ML estimates for possibly hypothetical materials.

Within ML-r2SCAN+rVV10, Sb47Se47Te6 glass (remark: a learned potential made the glass) is found to have a formation energy of -0.11 eV/atom.
Within ML-r2SCAN+rVV10 with HSE06 band edges, YScO3 (100) contacted by Cu (110) (remark: this method failed a lab check) is found to have an electron barrier of 2.74 eV.
As dissolved in Cu at 900 K was studied in ML-r2SCAN, where its free energy of segregation to grain boundaries equals -0.58 eV.
ZnSn2SiO5 [P21] was studied in ML-r2SCAN+rVV10, where its mean electron effective mass equals 0.76 m_e.